LaSbSiO6 in Cm, monoclinic
functional: ML-evGW0
predicted band gap: 6.29 eV

Ge8Pd14WTcO48 in P312, trigonal
functional: ML-HSE
predicted band gap: 1.41 eV

Ni4GaP in Pmc21, orthorhombic
functional: ML-HSE
predicted band gap: 0.00 eV

Ba5BiSbO2 in P4/mmm, tetragonal
functional: ML-G0W0 with spin-orbit coupling
predicted band gap: 1.05 eV

K2Sr3Be2O9 in P21, monoclinic
functional: an ML model of an optimally tuned hybrid with spin-orbit coupling
predicted band gap: 6.87 eV

Rb8CuW7O14F26 in P1, triclinic
functional: ML-HSE
predicted band gap: 2.92 eV

SrMnBi2F12 in P21/c, monoclinic
functional: ML-HSE
predicted band gap: 3.85 eV

RbK3(SeO3)2 in P-3, trigonal
functional: ML-HSE
predicted band gap: 5.67 eV

Y4Mn3Sb8 in I-42m
functional: ML-HSE
predicted band gap: 0.00 eV

KNaSr2Tl2F12 in Pmn21, orthorhombic
functional: ML-HSE
predicted band gap: 4.94 eV

AgLiBaGaAlO2P2 in P2/m
functional: ML-HSE
predicted band gap: 1.57 eV

RbY4CrO9F2 in P-1, triclinic
functional: ML-HSE06 with spin-orbit coupling
predicted band gap: 2.54 eV

Ca3FeRhTh2SiO12 in I-42d, tetragonal
functional: ML-HSE
predicted band gap: 3.00 eV

CdMnSe2 in Pmn21, orthorhombic
functional: ML-HSE
predicted band gap: 2.27 eV

Ca11As6Br2O25 in P21/m, monoclinic
functional: ML-HSE
predicted band gap: 5.21 eV

C14H12Br2N2Ru in C2/c, monoclinic
functional: ML-HSE
predicted band gap: 3.24 eV